| compound | symmetry | system | functional | result |
|---|---|---|---|---|
| Cu₆O₇(104) surface | P1̄, #2 | - | ML-RPBE | ΔE_H (RPBE) -1.45 eV |
| MnFe₉Ge₃As(101̄1) surface | P6₃/mmc, #194 | - | ML-RPBE | ΔE_O (RPBE) -0.33 eV |
| MgIn14Sn | Amm2 | (010) surface | an ML model of the study of adsorption in HSE06+D4 (starting from r2SCAN's structures) | energy of adsorption of hydrogen from D4-corrected HSE06 0.31 eV |
| CoNi₂Be₃(101̄2) surface | P6₃/mmc, #194 | - | ML-r2SCAN meta-GGA | r²SCAN adsorption energy of H -0.79 eV |
| Ti₃Co₆Si₆Ir(001) surface | Amm2, #38 | - | ML-RPBE | ΔE_S (RPBE) -1.89 eV |
| FeAl | P4/mmm | (112) surface | ML-r2SCAN meta-GGA | r²SCAN adsorption energy of N -0.77 eV |
| NaAg₄Te₈(110) surface | I4/mmm, #139 | - | ML-r2SCAN meta-GGA | r²SCAN adsorption energy of H 0.12 eV |
| La₃RuCu(110) surface | P1̄, #2 | - | ML-RPBE | ΔE_O (RPBE) -2.51 eV |
| PtSr(112̄0) surface | P6₃/mmc, #194 | - | an ML model of the study of adsorption in HSE06 (starting from r2SCAN's structures) | DFT-HSE06 adsorption energy of atomic sulfur -2.09 eV |
| Ba₄Sb₂N(110) surface | I4/mmm, #139 | - | ML-BEEF-vdW, on RPBE's structures | E_ads(O) from BEEF-vdW -0.42 eV |
| BaAsTeO₆(112̄1) surface | P312, #149 | - | ML-RPBE | E_ads of CO (RPBE) -0.38 eV |
| Y₄Ge₃(100) surface | I4̄3d, #220 | - | ML-RPBE | E_ads of CH₃ (RPBE) 0.12 eV |
| Ti3NbN2 | Cmcm | (130) surface | an ML model of the study of adsorption in HSE06 (starting from r2SCAN's structures) | DFT-HSE06 adsorption energy of atomic sulfur -3.62 eV |
| KAgTe(110) surface | I4₁md, #109 | - | an ML model of the study of adsorption in HSE06 (starting from r2SCAN's structures) | CO adsorption energy (HSE06) -0.24 eV |
| Pt₄SiP₅Se₂(001) surface | P2₁, #4 | - | an ML model of the study of adsorption in HSE06 (starting from r2SCAN+rVV10's structures) | CO adsorption energy (HSE06) -0.57 eV |
| In₂Cu₂NiRuRh₂(331) surface | F4̄3m, #216 | - | ML-RPBE | ΔE_H (RPBE) -0.51 eV |
| V₃Si₂(211) surface | P4/mbm, #127 | - | ML-RPBE | ΔE_N (RPBE) -1.70 eV |
| Ni₃Al₁₃(111) surface | Pm3̄m, #221 | - | ML-RPBE | ΔE_H (RPBE) -0.10 eV |
| Dy₂Au₂Zr(100) surface | P4₂/mnm, #136 | - | ML-RPBE | E_ads of OH (RPBE) -2.27 eV |
| FeRh₂(110) surface | P4/mmm, #123 | - | ML-RPBE | ΔE_H (RPBE) -0.44 eV |
| SrAg₂Nb₃(101̄0) surface | P6/mmm, #191 | - | ML-r2SCAN meta-GGA | r²SCAN adsorption energy of F -2.88 eV |
| MgCo₃(111) surface | Pm3̄m, #221 | - | ML-RPBE | E_ads of CO (RPBE) -1.64 eV |
| La₂Sn(112̄1) surface | P6̄2m, #189 | - | ML-RPBE | E_ads of OH (RPBE) -2.37 eV |
| Sr₄Ca₅HoMnFe₄(101̄) surface | P1, #1 | - | ML-r2SCAN meta-GGA | DFT-r2SCAN HCOO adsorption energy -3.77 eV |